Calculated results with some random noise added

Formula, Symmetry, System, Theory, Remark, Result
rhombohedral LaAlO3, -, substitutional Si on the Al site directly beside a vacancy left by a missing La atom, approximate HSE06, the host may rearrange around Si_Al–v_La(+1), binding energy of the +1 complex 0.05 eV
"hafnon, HfSiO4", -, Y_Hf substitutional defect immediately neighbouring the N-on-O substitution, approximate HSE06, -, binding energy (positive if they attract) (Fermi level at mid-gap) -0.89 eV
HfZrO4, Pc, "Y_Zr substitution beside La replacing a Zr atom, an ordered alloy", approximate HSE06, -, association energy for La_Zr(0) + Y_Zr(0) → La_Zr–Y_Zr(0) 1.12 eV
wurtzite AlN, -, complex of a Ge atom occupying an Al site and S substituting for N, approximate HSE06, -, complex binding energy for total charge -1 1.06 eV
4H-SiC, -, vacant Si site with the As-on-Si substitution as its nearest neighbour, approximate HSE06, As_Si–v_Si(0) can rearrange into a lower defect; As_Si–v_Si can rearrange into a lower defect, 0/-1 ionization level above the VBM 1.84 eV
m-ZrO2, -, La on Zr's site next to Mg on Zr's site, approximate HSE06, -, binding energy (Fermi level at the conduction band's bottom) 0.03 eV
monoclinic HfO2, -, In_Hf-Zr_Hf pair, approximate HSE06, -, depth of the +1/0 level below the CBM 5.48 eV
CaF2, Fm-3m, vacancy on the Ca site beside a vacant Ca site, approximate HSE06, the host may rearrange around v_Ca–v_Ca(-2); v_Ca–v_Ca(-3) may not be converged, ε(-2/-3) above the valence band maximum 4.03 eV
quartz-type GeO2, -, Pt_int(0), approximate r2SCAN, -, energy barrier for diffusion (excluding formation) (along [0 0 1]) 0.69 eV
C, Fd-3m, B_C-S_C complex, approximate HSE06, -, pair binding energy at total charge -1 0.59 eV
tetragonal SrTiO3, -, nearest-neighbour configuration of the Sc_Ti substitutional defect and substitutional Al on the Ti site, approximate HSE06, "sensitive to the host's soft mode; the perfect host can distort, which the reference lacks", binding energy (positive if they attract) (Al_Ti(-1) + Sc_Ti(-1) → Al_Ti–Sc_Ti(-2)) -0.24 eV
theta-Al2O3, -, Hf_Al-N_O complex, approximate HSE06, -, charge-conserving binding energy for Hf_Al(+1) + N_O(-1) → Hf_Al–N_O(0) 0.72 eV
C-type Y2O3, -, Al at a site normally held by Y directly beside the Ge-on-Y substitution, approximate HSE06, -, defect-pair binding energy for Al_Y(+1) + Ge_Y(+1) → Al_Y–Ge_Y(+2) 0.73 eV
α-quartz SiO2, P3221, vacant O site next to a V_O vacancy, approximate HSE06, -, binding energy (positive if they attract) (between neutral defects) 0.15 eV
monoclinic Ga2O3, -, Zn occupying one Ga site and an empty Ga lattice site side by side, approximate HSE06, Zn_Ga–v_Ga(-4) may not be converged; Zn_Ga–v_Ga can rearrange into a lower defect; v_Ga can rearrange into a lower defect, binding energy evaluated at the conduction band's bottom -1.06 eV
SnO, -, "Be interstitial with charge +2, tetragonal", approximate r2SCAN, -, rate-limiting migration barrier (within the (0 0 1) plane) 0.51 eV
β-Si3N4, P63/m, carbon substituting for nitrogen paired with oxygen replacing a nitrogen atom, approximate HSE06, -, "complex binding energy, C_N(0) + O_N(+1) → C_N–O_N(+1) -0.06 eV"
zinc-blende GaAs, -, Ga on As's site next to In on Ga's site, approximate HSE06, -, binding energy (positive if they attract) (Ga_As(+1) + In_Ga(0) → Ga_As–In_Ga(+1)) 0.24 eV
CuAu-I ordered InGaAs2, P-4m2, "S_As-Zn_Ga pair, an ordered alloy", approximate HSE06, -, binding energy (positive if they attract) (S_As(+1) + Zn_Ga(-1) → S_As–Zn_Ga(0)) 0.69 eV
orthorhombic Si2N2O, -, F occupying one O site immediately neighbouring B at a site normally held by Si, approximate HSE06, the host may rearrange around F_O(0), charge-neutral pair binding energy 6.18 eV
hexagonal La2O3, -, nearest-neighbor pair of substitutional nitrogen on the oxygen sublattice and a N_O substitution, approximate HSE06, N_O–N_O(+4) may not be converged; a level of N_O–N_O may be missing, +4/+3 ionization level above the VBM 2.23 eV
InGaZnO4, P2/m, "nearest-neighbor pair of a Zn vacancy and N replacing an O atom, an ordered alloy", approximate HSE06, N_O–v_Zn(+2) can rearrange into a lower defect; the host may rearrange around N_O–v_Zn(+2); the host may rearrange around N_O–v_Zn(+1); N_O–v_Zn can rearrange into a lower defect, transition level above valence band (+2/+1) 2.15 eV
BN, -, "Mo(i) in charge state +2, hexagonal, unpaired electrons: 2", approximate HSE06, -, migration energy (within the (0 0 1) plane) 1.41 eV
bulk 2H-MoS2, -, Ta_Mo substitution next to the S vacancy, approximate HSE06, -, position of the -1/-2 level above the VBM 0.94 eV
wurtzite GaN, P63mc, interstitial F next to an extra H atom between lattice sites, approximate HSE06, F_i–H_i can rearrange into a lower defect; F_i can rearrange into a lower defect, binding energy at E_F = mid-gap 1.65 eV
alpha-Ge, -, S_Ge-H_i pair, approximate HSE06, at or just beyond a band edge in HSE06, energy of the +1/-1 transition above the valence band top 0.64 eV
zinc-blende GaSb, -, Zn in place of one Ga atom next to the Ga vacancy, approximate HSE06, the host may rearrange around Zn_Ga–v_Ga(0), binding energy (positive if they attract) (between neutral defects) 0.18 eV
zinc-blende InP, -, nearest-neighbour configuration of the Zn_In substitutional defect and an empty P lattice site, approximate HSE06, -, charge-neutral pair binding energy 2 eV
BeO, -, "Co interstitial with charge 0, wurtzite, unpaired electrons: 1", approximate HSE06, -, activation energy for migration (within the (0 0 1) plane) 0.25 eV
zinc-blende CdTe, -, As atom occupying a Te site paired with an As atom occupying a Te site, approximate HSE06, a lower state of As_Te–As_Te(+1) may be missing; the host may rearrange around As_Te(+1), binding energy (positive if they attract) (As_Te(0) + As_Te(+1) → As_Te–As_Te(+1)) 1.02 eV
Si, -, "+1 state of diffusing Br interstitials, diamond-cubic", approximate r2SCAN, "The program warned of excitonic_instability at the lowest form or on the highest hop, so an electronic state may not be the lowest; At the highest saddle the closed shell isn't the lowest electronic state; If the spin changes on the way, to 2 unpaired electrons, the barrier in r2SCAN in the smaller cell could be as low as 1.60 eV", diffusion barrier (in all three dimensions) 1.79 eV
fcc Pt, -, Ni(Pt) diffusing via V(Pt), approximate r2SCAN, -, hopping barrier for long-range diffusion (in all three dimensions) 1.04 eV